Cu4Mn in I4/m was studied in ML-DFT-r2SCAN, where its energy change from FM to the most stable non-FM ordering equals 28 meV per magnetic atom.
Within ML-r2SCAN+U, AsCO31V15Zn8 in P1 is found to have an energy change from FM to the most stable non-FM ordering of -44 meV per magnetic atom.